Surrogate-model predictions

With ML-DFT (r2SCAN), we obtain for Ca2Pt7GaAs3 (Pma2) a crystal binding energy relative to isolated atoms of 5.01 eV/atom.